Surrogate-model predictions:

ML-r2SCAN with HSE06 band edges run on BaTiO3 [R3m], substitutional rubidium impurity at the barium site (Rb_Ba), Δμ at the growth limit of lowest defect ΔH_f (remark: further charges may be stable) finished: E_form (E_F at midgap) = 0.37 eV
ML-r2SCAN with hybrid band edges run on interface between amorphous Zn0.9Ta0.1O1.15 and GaN (remark: a learned potential made the glass; this method failed a lab check) finished: conduction band offset ΔE_c (positive if lower in the semiconductor) = -0.27 eV
ML-DFT-r2SCAN run on Li3Co2B3Ir2(001) surface [Pmm2] finished: surface energy σ = 1.34 J m⁻²
ML-r2SCAN with HSE06 band edges run on film of V4As3 on GaN (0001) (remark: this method failed a lab check) finished: barrier height Φ_Bn = 0.76 eV